Estimates, from a fitted model

Columns: ML-estimated bulk modulus [GPa]; ML-estimated θ_D [K]
Al2Pd: 120 356
Ca5P3O10.11F2.89H0.025: 90 524
Mg0.78Na0.195Al0.102Si0.922O2.974: 120 721
HfMgO3 [No. 62]: 170 540
MnS12Se4Zn15: 74 309
BaPr3Bi5: 53 164
Ga0.8In0.2P: 80 405
Ga(CoAs3)4: 120 394
GeTi: 130 473
Cl2In2K2O9: 27 258
MnO4SnSr: 130 430
NbS2.95Se0.05: 48 304
Pd0.9Ge0.1: 180 252
Fe2Ga9Sc: 100 359
BMoSi: 240 724
CoSiTe3: 37 206